Predictions of a model fitted to DFT for materials that may not exist

We ran ML-r²SCAN+rVV10 with HSE06 band edges on a Ni₃Si(110) (Pm3̄m)/CuAlS₂(103) (I4̄2d) stack (remark: this method failed a lab check) and found that its Schottky barrier Φ_n is 1.93 eV.